Approximate values from a learned model.

With ML-r2SCAN+U and HSE06, we obtain for Gd2ZnO4 (P63/mmc, hexagonal) an electronic contribution to the dielectric constant of 3.6. Calculations on ordered ZnSn0.0625Si0.9375N2 (P1, triclinic) with ML-r²SCAN yield an electronic contribution to the dielectric constant of 4.9.